Machine-learning estimates, not calculations

Crystal & Space group & Case & Theory & Remark & Result \\
\hline
BN & F-43m & interstitial K next to interstitial N & surrogate DFT-HSE06 & shallow levels aren't counted & (+1/0) charge transition level below the CBM 3.65 eV \\
wurtzite BeO & P6$_{3}$mc & (N$_{\mathrm{O}}$ + Si$_{\mathrm{Be}}$) complex & surrogate DFT-HSE06 & shallow levels aren't counted & (+1/−1) charge transition level below the CBM 2.2 eV \\
C-type Y$_{2}$O$_{3}$ & - & (Mg$_{\mathrm{Y}}$ + Li$_{\mathrm{i}}$) complex & estimated DFT-HSE06 & shallow levels aren't counted & (+1/0) charge transition level below the CBM 5.01 eV \\
alpha-quartz GeO2 & P3121 & C on O's site next to interstitial Fe & surrogate DFT-HSE06 & shallow levels aren't counted & (+4/+2) charge transition level below the CBM 4.79 eV \\
zinc-blende AlAs & F-43m & S on As's site next to interstitial Co & estimated DFT-HSE06 & shallow levels aren't counted & (+1/0) charge transition level below the CBM 0.24 eV \\
sphalerite (ZnS) & - & B dopant on a Zn site neighboring a missing S atom & ML-predicted DFT-HSE06 & shallow levels aren't counted & (+1/0) charge transition level below the CBM 0.97 eV \\
zinc-blende GaAs & F-43m & Re on Ga's site next to Zn on Ga's site & surrogate DFT-HSE06 & shallow levels aren't counted & (0/−1) charge transition level below the CBM 0.43 eV \\
tetragonal SrTiO$_{3}$ & - & (Be$_{\mathrm{Ti}}$ + Ga$_{\mathrm{Sr}}$) complex & ML-predicted DFT-HSE06 & shallow levels aren't counted & (−1/−3) charge transition level below the CBM 0.13 eV \\
monoclinic HfO$_{2}$ & - & (N$_{\mathrm{O}}$ + V$_{\mathrm{Hf}}$) complex & ML-predicted DFT-HSE06 & shallow levels aren't counted & (+3/+1) charge transition level below the CBM 3.76 eV \\
monoclinic ZrO$_{2}$ & P2$_{1}$/c & (Sn$_{\mathrm{Zr}}$ + F$_{\mathrm{i}}$) complex & ML-predicted DFT-HSE06 & shallow levels aren't counted & (0/−1) charge transition level below the CBM 3.94 eV \\
4H-SiC & P63mc & As on Si's site next to Li on C's site & ML-predicted DFT-HSE06 & shallow levels aren't counted & (+2/+1) charge transition level below the CBM 2.68 eV \\
wurtzite GaN & P6$_{3}$mc & (La$_{\mathrm{Ga}}$ + F$_{\mathrm{i}}$) complex & ML-DFT-HSE06 & shallow levels aren't counted & (+2/+1) charge transition level below the CBM 3.15 eV \\